- Cs2BeAl2O5 (Immm): ML-r²SCAN shifted to the HSE06 gap birefringence at long wavelengths 0.0150
- HgCdSe2 (Pbcn, no. 60): ML-r²SCAN+rVV10 shifted to the HSE06 gap birefringence at long wavelengths 0.32
- K2SiOSe2 (C2/m, no. 12): ML-r²SCAN+rVV10 shifted to the HSE06 gap birefringence at long wavelengths 0.198
- K2LiAsO4 (Cmc2_1, no. 36): ML-r²SCAN shifted to the HSE06 gap birefringence at long wavelengths 0.0082
- Ca3V2O8 (C2/m, no. 12): ML-r²SCAN shifted to the HSE06 gap birefringence at long wavelengths 0.050
- Na3La2AcS6 (C2/m, no. 12): ML-r²SCAN+rVV10 shifted to the HSE06 gap birefringence at long wavelengths 0.108
- YPaTe4 (C2/m, no. 12): ML-r²SCAN+rVV10 shifted to the HSE06 gap birefringence at long wavelengths 0.45
- KGaH4 (P4_2/nmc, no. 137): ML-r²SCAN shifted to the HSE06 gap birefringence at long wavelengths 0.0085
- LiAcGeO4 (Pnma, no. 62): ML-r²SCAN shifted to the HSE06 gap birefringence at long wavelengths 0.0247
- Al2RhBr8 (Pnnm, no. 58): ML-r²SCAN+U+rVV10 shifted to the HSE06 gap birefringence at long wavelengths 0.092
- RbLaCdBr6 (P-31c, no. 163): ML-r²SCAN+rVV10 shifted to the HSE06 gap birefringence at long wavelengths 0.0245
- CdH17C12N4O6 (I-4): ML-r²SCAN+rVV10 shifted to the HSE06 gap birefringence at long wavelengths 0.097